AgAsSe [Pnma]; ML-HSE06; estimated bandgap energy: 0.06 eV
amorphous Fe76B7Ga12Zr5; ML-r2SCAN (remark: a learned potential made the glass); energy of formation ΔEf: 0.03 eV atom⁻¹
Si7H4SeS8 [Pc]; ML-r²SCAN+rVV10; hole mass: 3.5 m₀
RbNd2CuS4 [Cmcm]; ML-HSE06 (remark: 4f levels left out); estimated bandgap energy: 1.78 eV